Bi3SnIn5 (P-43m, no. 215), (100) surface plane by ML-r2SCAN+rVV10 => surface energy σ 0.49 J/m²
BaMgF3Br (Pnma) by ML-r2SCAN0 => predicted bandgap energy 7.57 eV
Si17.4Mg10.4Al8.9Y1.9O61.4 glass by ML-r2SCAN meta-GGA (remark: a learned potential made the glass) => form. energy -3.02 eV per atom
AlSeS glass (atomic ratio Al:Se:S = 32:59:9) by ML-r2SCAN with HSE06's shift (remark: a learned potential made the glass; this method failed a lab check) => predicted Tauc gap 2.36 eV
Mo3Si on 4H-SiC(0001) by ML-r2SCAN with HSE06 band edges (remark: this method failed a lab check) => electron Schottky barrier 1.18 eV
La5Sb2Sn (I4/mmm) by ML-r2SCAN meta-GGA => predicted bandgap energy 0.00 eV
Li3GaS3 (Pnma), interstitial Li by ML-HSE06 hybrid DFT (remark: further charges may be stable) => trap level E_t − E_v (1+/0) 3.63 eV
TaO1.82N0.45 gate dielectric on GaN by ML-r2SCAN with hybrid band edges (remark: a learned potential made the glass; this method failed a lab check) => conduction-band offset ΔE_c (barrier for electrons) 0.81 eV
Ni3CoGe4 (P21/m, no. 11) by ML-r2SCAN meta-GGA => ΔH_f -0.20 eV per atom
BiRuZr (P4/nmm, no. 129) by ML-r2SCAN meta-GGA => predicted bandgap energy 0.00 eV
TiTaMn2 (P4/mmm) by ML-r2SCAN meta-GGA => ΔH_f -0.12 eV per atom
interface of Ge with In0.5625Al0.4375As0.125P0.875 on ZnTe(001) by ML-HSE06 with spin–orbit coupling (remark: this method failed a lab check) => conduction-band edge of In0.5625Al0.4375As0.125P0.875 above that of Ge 0.69 eV
potassium in tantalum at 750 K by ML-r2SCAN meta-GGA => grain boundary segregation free energy -1.73 eV
ZrNi2O4 (P41, no. 76) by ML-r2SCAN+U and HSE06 => ε_∞ 4.53
CuPd(110) on Na2O(110) (antifluorite type) by ML-r2SCAN+rVV10 with HSE06 band edges => electron Schottky barrier 1.25 eV
MgRh/AlSb(001) contact by ML-r2SCAN meta-GGA => interfacial energy -0.21 J/m²
Fe2Te3O12 (R-3, no. 148) by ML-r2SCAN+U => incompressibility 79 GPa
crystalline Re3W/HfO2 interface by ML-r2SCAN meta-GGA (remark: a learned potential made the glass; this method failed a lab check) => effective work function of the metal on the dielectric 4.26 eV
CdTa on amorphous HfSiO4 by ML-r2SCAN meta-GGA (remark: a learned potential made the glass; this method failed a lab check) => effective work function of the metal on the dielectric 3.98 eV
PaWC2 (R-3m) by ML-r2SCAN meta-GGA => predicted bandgap energy 0.00 eV
Pb(111) on LaAlO3(11−20) (rhombohedral perovskite structure) by ML-r2SCAN+rVV10 (remark: this method failed a lab check) => interfacial work of separation 0.52 J/m²
ZrSiSe(001) contact to MgCN2(01-12) by ML-r2SCAN+rVV10 with HSE06 band edges (remark: this method failed a lab check) => electron Schottky barrier 3.64 eV
Ta3AlN6 (Pna21, no. 33) by ML-r2SCAN meta-GGA => predicted bandgap energy 1.71 eV
Cu5Fe2 (I4/mmm, no. 139) by ML-r2SCAN meta-GGA => incompressibility 161 GPa